Estimates, from a fitted model

# ML-estimated bulk modulus B [GPa]; ML-estimated highest zone-centre phonon frequency [wavenumbers]
Re<sub>3</sub>Li = 249 331
Al<sub>2</sub>MoO<sub>6</sub> = 206 927
Cu<sub>0.9</sub>Mg<sub>0.1</sub>CrO<sub>4</sub> = 65 948
RbI3 = 6.3 166
Ta0.39SiW0.61 = 239 459
Na<sub>2</sub>Co = 17.1 276
Mn<sub>5</sub>TiO<sub>6</sub> = 138 486
Ni<sub>2</sub>N<sub>3</sub> = 168 963